Surrogate-model predictions

Calculations on an extra Cr atom between lattice sites adjacent to one Sc atom in place of a host Zr atom in monoclinic ZrO2 with ML-predicted HSE06 yield a neutral binding energy of 3.85 eV.
With ML-estimated HSE06, we obtain for the As_O-Ge_Ga pair in beta-Ga2O3 a pair binding energy (As_O(-1) + Ge_Ga(+1) → As_O–Ge_Ga(0)) of 0.77 eV.
Calculations on Cl on O's site next to Li on Al's site in θ-Al2O3 [C2/m] with ML-predicted HSE06 (remark: shallow levels aren't counted) yield a 0/-1 level, VBM-referenced of 1.21 eV.
Calculations on the nearest-neighbour configuration of one C atom in place of a host Te atom and a single Cd vacancy in zinc-blende CdTe with surrogate HSE06 yield a E_B (neutral) of 0.88 eV.
Calculations on an extra, interstitial Mn atom next to an O atom at an interstitial site in Si-I with surrogate HSE06 (remark: shallow levels aren't counted) yield a +2/+1 thermodynamic level (from VBM) of 0.2 eV.
With surrogate HSE06, we obtain for the 1NN complex of the Bi_Ge substitutional defect with the Ge monovacancy in germanium (remark: shallow levels aren't counted) a transition level below conduction band (0/-1) of 0.57 eV.
With ML-predicted HSE06, we obtain for one N atom in an interstitial position with Co at an interstitial site as its nearest neighbour in wurtzite GaN [P63mc] a charge-conserving binding energy for Co_i(+2) + N_i(+1) → Co_i–N_i(+3) of -0.3 eV.
Calculations on Li on In's site next to interstitial Cl in cubic In2O3 with ML-estimated HSE06 yield a binding energy (positive if they attract) (Fermi level at the host's own trapped hole's level) of 0.75 eV.
Calculations on substitutional C on the O site immediately neighbouring the Sn vacancy in rutile SnO2 [P42/mnm] with ML-estimated HSE06 (remark: shallow levels aren't counted) yield a +3/+2 thermodynamic level (from VBM) of 1.38 eV.
Calculations on a nearest-neighbor pair of a Ni_i interstitial and substitutional tantalum on the hafnium sublattice in polar orthorhombic HfO2 with estimated HSE06 (remark: shallow levels aren't counted) yield a ε(+2/+1) − E_V of 2.92 eV.
With estimated HSE06, we obtain for Ge on Zn's site next to P on Te's site in zinc-blende ZnTe (remark: shallow levels aren't counted) a transition level above valence band (+1/-1) of 1.21 eV.
Calculations on the 1NN complex of S occupying one O site with the Te-on-O substitution in C-type Y2O3 with estimated HSE06 yield an association energy for S_O(+2) + Te_O(0) → S_O–Te_O(+2) of 1.53 eV.